{"formula": "Al3CuSc3", "sg": "Imm2", "xc": "ML-r2SCAN", "formation energy [eV/atom]": -0.4}
{"formula": "Cu2VTaTe5S4", "sg": "P-1", "xc": "ML-r2SCAN+rVV10", "formation energy [eV/atom]": -0.5}
{"formula": "In2ZnSc4", "sg": "Cmmm", "xc": "ML-r2SCAN", "formation energy [eV/atom]": -0.4}
{"formula": "CuCs3F6", "sg": "C2/m", "xc": "ML-r2SCAN", "formation energy [eV/atom]": -2.6}
{"formula": "InBeCdOF5", "sg": "Cmmm", "xc": "ML-r2SCAN+rVV10", "formation energy [eV/atom]": -2.7}
{"formula": "In2CuGe2N5", "sg": "P2_1", "xc": "ML-r2SCAN", "formation energy [eV/atom]": -0.1}
{"formula": "Ca8As5I", "sg": "I-4", "xc": "ML-r2SCAN+rVV10", "formation energy [eV/atom]": -1.5}
{"formula": "La2AgBiS5", "sg": "Pnma", "xc": "ML-r2SCAN", "formation energy [eV/atom]": -1.5}
{"formula": "Sn6P2O", "sg": "C2/m", "xc": "ML-r2SCAN", "formation energy [eV/atom]": -0.2}
{"formula": "Al4In2Si2Ag9Pt2", "sg": "P4/mbm", "xc": "ML-r2SCAN", "formation energy [eV/atom]": -0.1}
{"formula": "H2Hg3F8", "sg": "P21", "xc": "ML-r2SCAN+U+rVV10", "formation energy [eV/atom]": -1.6}
{"formula": "AlHfOsSi", "sg": "F-43m", "xc": "ML-r2SCAN", "formation energy [eV/atom]": -0.4}